Note: every value here is a machine-learned estimate of the named method's result; none was calculated or measured. Some random noise has been added.

Turning to the S interstitial located at the Si(110)/CuTe boundary (remark: an idealized interface), the surrogate r2SCAN dopant segregation energy (best interface site relative to the semiconductor interior, negative if the interface is preferred) amounts to -2.8 eV.
Q: What is the surrogate r2SCAN solute segregation energy (energy with the dopant at its preferred interface site less that with it in the semiconductor) for the Ge-on-Si substitution at the interface of Si(111) with an overlayer of V3Ge (remark: an idealized interface)? A: about 0.17 eV.
With the surrogate r2SCAN functional, the segregation energy per dopant atom for an extra Pt atom between lattice sites at the boundary between Si(110) and a film of GdSi (remark: an idealized interface) works out to -3.84 eV.
Surrogate r2SCAN puts the segregation energy for the ScNi5 (relaxed from COD 1523295)/SiGe(110) interface with Pt at an interstitial site (remark: an idealized interface) at about -2.23 eV.
System: a substitutional B atom at the buried interface of IrSi (MnP type)-covered Si(110) (remark: an idealized interface); functional: surrogate r2SCAN; minimum segregation energy (interface minus semiconductor interior, at the most favourable site): -0.6 eV.
For substitutional N at the junction of NbB and Ge(111) (remark: an idealized interface), we find the surrogate r2SCAN minimum segregation energy (interface minus semiconductor interior, at the most favourable site) to be -2.7 eV.
Note on a single Li interstitial in the interfacial region of Pd/Si(001) (remark: an idealized interface): segregation energy (negative when the best interface site is more stable than a site inside the semiconductor) with surrogate r2SCAN is -1.2 eV.
Next is one Pd atom in an interstitial position at the interface of YPb2 on SiGe(110) (remark: an idealized interface), where surrogate r2SCAN puts the interface segregation energy (lowest-energy interface site minus semiconductor bulk site) at -2.1 eV.
Q: What is the surrogate r2SCAN interfacial segregation energy (energy at the preferred interface site, taking the semiconductor interior as zero) for one O atom in an interstitial position in the interfacial region of Y3Si5/Ge(111) (remark: an idealized interface)? A: about -3.5 eV.
For Y3Au2 (relaxed from COD 2018283) on SiGe(001) with a single Nb interstitial at the interface (remark: an idealized interface), the interface segregation energy at the surrogate r2SCAN level of theory is -1.28 eV.
In the surrogate r2SCAN description of a single S atom replacing Ge in the interfacial region of Zn/Ge(001) (remark: an idealized interface), the interface segregation energy (lowest-energy interface site minus semiconductor bulk site) is -2.8 eV.
Entry for an interface between YSb and Si(001) containing a single vanadium interstitial (remark: an idealized interface): surrogate r2SCAN dopant segregation energy (best interface site relative to the semiconductor interior, negative if the interface is preferred) = about -1.5 eV.
Using surrogate r2SCAN, we find that the segregation energy per dopant atom for Pb (fcc) on Si(111) with an interstitial Fe atom at the interface (remark: an idealized interface) is -0.80 eV.
Method: surrogate r2SCAN; property: solute segregation energy (energy with the dopant at its preferred interface site less that with it in the semiconductor); structure: substitutional S on the Si site at the interface of Si(110) with an overlayer of Sc3In (relaxed from COD 2310365) (remark: an idealized interface); value: -3.2 eV.
